compound; symmetry; functional; density of states at the Fermi level [per eV per atom]
Ni2MgSn2; P-3m1; ML-DFT-r2SCAN; 0.253
Ga6Sn2Ge2Pt27; Fmm2; ML-DFT-r2SCAN; 0.390